Machine-learning estimates, not calculations

We ran ML-predicted r2SCAN+rVV10 on Pnnm FeP2(010) on R-3 NaBiO3(0001) and found that its work of interfacial separation is 0.28 J m⁻².
We ran ML-predicted r2SCAN+rVV10 on Pnma PtSi(101) on R-3 SbI3(01-12) (remark: this method failed a lab check: work of separation) and found that its work of interfacial separation is 1.01 J m⁻².
We ran ML-predicted r2SCAN+rVV10 on Ibam V6Si5(010) on Pnma Co2Si(001) and found that its work of interfacial separation is 4.83 J m⁻².
We ran ML-predicted r2SCAN+rVV10 on AgIn₅Se₈(001) deposited on LaOBr(001) and found that its work of interfacial separation is 0.36 J m⁻².
We ran ML-predicted r2SCAN+rVV10 on TiSi₂(010) (Cmcm) deposited on Nb₂Se(001) and found that its work of interfacial separation is 2.48 J m⁻².
When Os(10-10) deposited on LaPb₃(111) is calculated with ML-predicted r2SCAN+rVV10, the work of interfacial separation is 2.94 J m⁻².
We ran ML-predicted r2SCAN+rVV10 on Zr₅Te₄(110) deposited on KCl(110) (remark: this method failed a lab check: work of separation) and found that its work of interfacial separation is 0.42 J m⁻².
When I4/m Nb5Se4(100) on P-3m1 La2O3(0001) is calculated with ML-predicted r2SCAN+rVV10 (remark: this method failed a lab check: work of separation), the work of interfacial separation is 0.76 J m⁻².
When Co₂FeAl(100) deposited on ZnSe(100) is calculated with ML-predicted r2SCAN+rVV10 (remark: this method failed a lab check: work of separation), the work of interfacial separation is 2.04 J m⁻².
When Ca₃SiO(001) deposited on GaP(110) is calculated with ML-predicted r2SCAN+rVV10, the work of interfacial separation is 1.31 J m⁻².
When AgMg(110) in contact with LiCl(001) is calculated with ML-predicted r2SCAN+rVV10 (remark: this method failed a lab check: a work of adhesion's change between two substrates), the work of separation (WoS) is 0.29 J m⁻².
When YZn(111) deposited on Na₃OCl(100) is calculated with ML-predicted r2SCAN+rVV10 (remark: this method failed a lab check: work of separation), the work of interfacial separation is 1.94 J m⁻².
When ScPt(111) deposited on PdSb₂(111) is calculated with ML-predicted r2SCAN+rVV10, the work of interfacial separation is 2.93 J m⁻².
We ran ML-predicted r2SCAN+rVV10 on ZrSi₂(010) deposited on ScB₂(0001) and found that its work of interfacial separation is 4.55 J m⁻².
When Fm-3m Rh(100) on P21/m Ir4Si5(10-1) is calculated with ML-predicted r2SCAN+rVV10, the work of interfacial separation is 4.32 J m⁻².
When YCuO₂(11-20) deposited on AgIn₅Se₈(001) is calculated with ML-predicted r2SCAN+rVV10, the work of interfacial separation is 0.73 J m⁻².